Estimated by a model fitted to DFT

tetragonal Hf3Te2(001)/monoclinic SrGeO3(11-1) / ML-r²SCAN+rVV10 (remark: this method failed a lab check: work of separation) / interfacial work of separation 0.41 J/m2
P63/mmc Zr2InN(0001) on R-3m RbSmS2(0001) / ML-r²SCAN+rVV10 (remark: this method failed a lab check: work of separation) / interfacial work of separation 0.41 J/m2
Na(110) on SrMoO4(112) (scheelite structure) / ML-r²SCAN+rVV10 (remark: this method failed a lab check: a work of adhesion's change between two substrates) / interfacial work of separation 0.66 J/m2
trigonal BaMg2Sb2(0001)/cubic GaAs(110) / ML-r²SCAN+rVV10 / interfacial work of separation 0.66 J/m2
P42/mnm GeO2(100) on I4/mcm RbN3(001) / ML-r²SCAN+rVV10 / interfacial work of separation 0.47 J/m2
trigonal SrZn2P2(10-11)/tetragonal SnO2(100) / ML-r²SCAN+rVV10 / interfacial work of separation 0.95 J/m2
Pt(001) on top of S-ended Ti2SC(0001) (211 MAX type) / ML-r²SCAN+rVV10 (remark: this method has passed no lab check, and failed one on pairs that react) / interfacial work of separation 2.31 J/m2
hexagonal NbN(10-10)/cubic NbRuSb(100) / ML-r²SCAN+rVV10 (remark: this method failed a lab check: work of separation) / interfacial work of separation 1.77 J/m2
Im-3m Li(111) on Fd-3m MgCu2(111) / ML-r²SCAN+rVV10 / interfacial work of separation 2.38 J/m2
orthorhombic SrNbO3(010)/tetragonal Ba2Nb5O9(001) / ML-r²SCAN+rVV10 / interfacial work of separation 2.82 J/m2
tetragonal Y2Ge2O7(001)/tetragonal Ba2PbO4(001) / ML-r²SCAN+rVV10 / interfacial work of separation 0.93 J/m2
cubic LaMg3(110)/hexagonal ZrB2(10-11) / ML-r²SCAN+rVV10 / interfacial work of separation 2.47 J/m2
cubic PdCu3(100)/rhombohedral NaErS2(10-14) / ML-r²SCAN+rVV10 (remark: this method failed a lab check: work of separation) / interfacial work of separation 1.34 J/m2
hexagonal NbGe2(0001)/cubic ScAl3(100) / ML-r²SCAN+rVV10 / interfacial work of separation 2.81 J/m2
cubic CsH(100)/cubic FeSi(100) / ML-r²SCAN+rVV10 / interfacial work of separation 1.59 J/m2
cubic ScAl3(100)/hexagonal Zn(0001) / ML-r²SCAN+rVV10 / interfacial work of separation 1.71 J/m2